This document contains no calculations or measurements, only machine-learned estimates of what each named method would give. Some random noise has been added.

When the defect in Si (Fd-3m) made by adding the Sc interstitial to the Be2V complex (remark: all defects neutral) is treated with ML-estimated HSE06, the interstitial trapping energy is about 3.51 eV.
The value we adopt for the ML-estimated r2SCAN interfacial dopant segregation energy of one N atom in place of a host Si atom located at the Si(111)/Y3Ge5 (AlB2 type with ordered vacancies) boundary (remark: an idealized interface) is -0.7 eV.
Note that the ML-estimated r2SCAN relaxed separation work (lower of the values for leaving the impurity on the film or on the substrate) for the W(110)/NbN(110) (rock salt structure) boundary decorated with an amount of C equivalent to 0.42 ML (remark: not checked against measurements) is 3.6 J/m2.
For the V3Ge/Ge(110) heterointerface hosting a single Se atom replacing Ge (remark: an idealized interface), the ML-estimated r2SCAN dopant segregation energy is -2.2 eV.
Note that the ML-estimated r2SCAN work of separation (relaxed separated slabs minus the joined interface, per unit area, with the impurity on its preferred side) for the CuAu(101)/rhombohedral perovskite-type LaAlO3(10-10) interface after the addition of S at 6.4 atoms per nm² (remark: not checked against measurements) is about 0.43 J/m2.
The ML-estimated r2SCAN relaxed separation energy per unit area for CuZn(110) in contact with K2NiF4-type Sr2TiO4(001) across an interface containing 13.3 Cl atoms per square nanometre (remark: not checked against measurements) is 0.14 J/m2.
Note that the ML-estimated r2SCAN impurity-modified work of separation for the NiAl(110)/rhombohedral oxyfluoride-type YOF(0001) junction incorporating 12.1 atoms/nm² of O (remark: not checked against measurements) is 0.4 J/m².
According to ML-estimated HSE06, the pair dissociation energy (energy needed to split the neutral pair into isolated neutral defects) for the Ag_i defect and F occupying one O site on neighbouring sites in β-Ga2O3 equals 0.3 eV.
For the pair binding strength (energy by which the neutral pair lies below its separate neutral constituents) of the nearest-neighbour configuration of interstitial Zr and interstitial Co in In2O3 (Ia-3), ML-estimated HSE06 yields 0.3 eV.
For a layer of Cu(111) on a substrate of YTaO4(010) (M′-fergusonite structure) with Mg at a coverage of 0.50 ML sandwiched between them (remark: not checked against measurements), we find the ML-estimated r2SCAN relaxed separation work to be about 0.71 J/m².
For substitutional Si on the P site directly beside interstitial Sc in zinc-blende GaP (remark: all defects neutral), ML-estimated HSE06 gives the binding energy as about 2.4 eV.
Here the relaxed separation energy per unit area for Cu(111) on corundum-type Al2O3(11-20) with O at a coverage of 0.68 ML between them (remark: this method failed a lab check: a work of adhesion's change between two substrates) is given by ML-estimated r2SCAN+rVV10 as about 1.3 J/m².
The ML-estimated r2SCAN data give the segregation energy per dopant atom for an interstitial H atom placed at the amorphous Sc0.8Y0.2O1.5-on-Si(001) interface (remark: an idealized interface; a learned potential made the glass) as about -0.3 eV.
Modelling Zn on the Si sublattice adjacent to a vacancy on the O sublattice in zircon, ZrSiO4 with ML-estimated HSE06, one finds that the complex binding energy (sum of the two neutral formation energies minus that of the neutral pair) is 6.4 eV.
Going by ML-estimated HSE06, the pair binding energy (energy of the isolated neutral defects minus that of the neutral pair) for a defect pair in Ge with substitutional O on the Ge site next to Nb at a site normally held by Ge should be 2.50 eV.
[ML-estimated r2SCAN] The interface segregation energy for the Hf interstitial placed at the amorphous Lu0.8Nb0.2O1.7-on-Ge(001) interface (remark: an idealized interface; a learned potential made the glass) is -5.99 eV.
Applied to one Sc atom in place of a host Si atom as a nearest neighbour of an extra Ag atom between lattice sites in silicon, ML-estimated HSE06 gives the pair binding strength (energy by which the neutral pair lies below its separate neutral constituents) as 2.9 eV.
